Values estimated by a neural network for materials that may not exist

compound & symmetry & theory & imaginary dielectric function ε$_2$ (interband only) at 0.75 eV \\
\hline
Ca6Sc3In3Ni16O35 & P-6m2 & ML-r2SCAN & 5.6 \\
Nb3Ag & Cmmm & ML-r2SCAN & 68 \\